Properties predicted by machine learning for materials that may not exist (not simulated directly).

With ML-HSE06+SOC, we obtain for the interface of In0.6875Al0.3125As0.3125P0.6875 with Si1−xGex (x = 0.375) on Si(001) (remark: this method failed a lab check) a conduction-band edge of the second layer above that of the first layer of -0.13 eV.
With ML-r²SCAN with HSE06 band edges, we obtain for Nb6C5 on InGaP2(001) (remark: this method failed a lab check) a Φ_Bn of 0.67 eV.